Estimated by a model fitted to DFT

compound & functional & remark & result \\
\hline
Im-3m Mo(110) on P63/mmc Ti2AlN(0001) & ML-predicted r2SCAN+rVV10 & - & ideal work of separation (W$_{sep}$) 5.8 J/m^2 \\
P4mm BaTiO3(100) on R-3m NaLuS2(10-14) & ML-predicted r2SCAN+rVV10 & - & ideal work of separation (W$_{sep}$) 1.7 J/m^2 \\
film of MgAg(110) [Pm$\bar{3}$m] on Lu(10$\bar{1}$1) [P6$_3$/mmc] & ML-predicted r2SCAN+rVV10 & - & ideal work of separation (W$_{sep}$) 2.2 J/m^2 \\
film of ZrRu(100) [Pm$\bar{3}$m] on BaHCl(001) [P4/nmm] & ML-predicted r2SCAN+rVV10 & this method failed a lab check: work of separation & ideal work of separation (W$_{sep}$) 0.9 J/m^2 \\
film of Cr$_2$AlC(0001) [P6$_3$/mmc] on Cu$_2$MgSiS$_4$(010) [Pmn2$_1$] & ML-predicted r2SCAN+rVV10 & this method failed a lab check: work of separation & ideal work of separation (W$_{sep}$) 2 J/m^2 \\
film of AlAs(110) [F$\bar{4}$3m] on Ga$_2$AsP(100) [P$\bar{4}$m2] [zincblende (110)] & ML-predicted r2SCAN+rVV10 & - & ideal work of separation (W$_{sep}$) 2 J/m^2 \\
film of GaP(110) [F$\bar{4}$3m] on ZnGeP$_2$(101) [I$\bar{4}$2d] & ML-predicted r2SCAN+rVV10 & - & ideal work of separation (W$_{sep}$) 1 J/m^2 \\
film of SnWO$_4$(010) [Pnna] on AgAlTe$_2$(110) [I$\bar{4}$2d] & ML-predicted r2SCAN+rVV10 & - & ideal work of separation (W$_{sep}$) 0.2 J/m^2 \\
Ir(111)/Y-terminated YB$_2$(0001) (aluminium diboride type) interface & ML-predicted r2SCAN+rVV10 & this method has passed no lab check, and failed one on pairs that react & separation work 4.4 J/m^2 \\
La(111)/Ta-terminated TaN(0001) (tungsten carbide structure) interface & ML-predicted r2SCAN+rVV10 & this method has passed no lab check, and failed one on pairs that react & separation work 3.1 J/m^2 \\
film of GdScO$_3$(001) [Pnma] on RbYS$_2$(10$\bar{1}$4) [R$\bar{3}$m] & ML-predicted r2SCAN+rVV10 & - & ideal work of separation (W$_{sep}$) 0.8 J/m^2 \\
Fm-3m PbTe(100) on Pnma MgB4(101) & ML-predicted r2SCAN+rVV10 & - & ideal work of separation (W$_{sep}$) 1.4 J/m^2 \\